Rough figures, taken from calculations and perturbed at random.

Evaluating the migration barrier in all three dimensions for Au migration by the interstitial mechanism in Sc2O3 (Ia-3, bixbyite, charge +1) with approximate DFT (r2SCAN) gives about 0.91 eV.
The approximate r2SCAN (VASP, relaxed) result for the E_seg (bulk → site) of the arsenic dopant replacing silicon at site 1 of atomic plane 2 (coordinated by 4 Si) at the interface between silicon and amorphous Ti0.50Si0.50, sample 15 is -0.34 eV.
Entry for Co migration by the interstitial mechanism in InP (F-43m, zinc-blende, charge +1, unpaired electrons: 2) (remark: The search reached its limit of time before it had tried every likely hop, so a lower path is likelier than usual): approximate hybrid DFT (HSE06) migration barrier in all three dimensions = 0.8 eV.
We report the approximate hybrid DFT (HSE06) Eb (neutral defects, positive if bound) for a Mg–Mg defect pair (Mg(Hf)–Mg(Hf)) in monoclinic hafnium(IV) oxide (#14) (remark: the host may rearrange around Mg_Hf–Mg_Hf(0)) as about 0.87 eV.
Result for a vacancy–F defect pair (V(O)–F(O)) in low quartz (silicon(IV) oxide) (remark: F_O–v_O(+3) may not be converged), approximate DFT (r2SCAN) level, transition level ε(+1/+3) measured from the VBM: about 1.55 eV.
